Estimates, from a fitted model

Columns: ML-estimated enthalpy of formation [eV/atom]; ML-estimated volume per atom V₀ [Å³]; ML-estimated melting temperature T_m [kelvins]
CGa4O4 -1.7 13.92 1700
Na2CuO2 -1.4 12.76 1200
BaBi9O12 -1.4 17.68 1200
Ni2Sn3 -0.25 18.23 1100
KGeF5 -2.9 14.90 610
SmOF -4.2 14.15 2500
BaGeS3 -1.4 26.7 1200
Cd0.23Ca0.77O -2.8 13.61 2400
Y2Bi3O5F5 -2.8 14.27 1400